At room temperature the ML-estimated incompressibility of LiNb3PtO10 is approximately 165 GPa. Here, PtPd8 (I4/mmm) has an ML-estimated longitudinal sound velocity of 4.7 km/s. Figure 3. Structure of PrGdV2O8, whose ML-estimated band-gap energy is 4.86 electron volts. Chapter 3 focuses on TaMnW, with an ML-estimated elastic modulus of 300 GPa.